Values estimated by a neural network for real and hypothetical materials.

[ML-r2SCAN+rVV10 with HSE06 band edges] tetragonal CdZnTe2(100) [zincblende (110)] on a rhombohedral Y6WO12(11-20) substrate: valence-band edge of the film above that of the substrate = 1.56 eV
[ML-r2SCAN+rVV10 with HSE06 band edges] tetragonal Ba2CaWO6(001) on an orthorhombic MgB7(010) substrate: valence-band edge of the film above that of the substrate = -2.94 eV
[ML-r2SCAN+rVV10 with HSE06 band edges] rhombohedral KLaS2(10-14) on a cubic AgI(110) substrate: valence-band edge of the film above that of the substrate = -0.56 eV
[ML-r2SCAN+rVV10 with HSE06 band edges] monoclinic ZnV2O6(001) on a tetragonal Pb2ZrTiO6(100) [perovskite (110)] substrate: valence-band edge of the film above that of the substrate = -0.97 eV
[ML-r2SCAN+rVV10 with HSE06 band edges] cubic AlP(111)B on an orthorhombic Ag2SO4(001) substrate: valence-band edge of the film above that of the substrate = 1.27 eV
[ML-r2SCAN+rVV10 with HSE06 band edges] tetragonal Nd2O2Te(103) on a cubic SrTiO3(100) substrate (remark: 4f levels left out): valence-band edge of the film above that of the substrate = 2.47 eV
[ML-r2SCAN+rVV10 with HSE06 band edges] rhombohedral BaSiF6(11-20) on a tetragonal LuPO4(100) substrate: valence-band edge of the film above that of the substrate = -2.00 eV
[ML-r2SCAN+rVV10 with HSE06 band edges] cubic Ca3BiN(100) on a trigonal SiO2(01-11) substrate: valence-band edge of the film above that of the substrate = 5.72 eV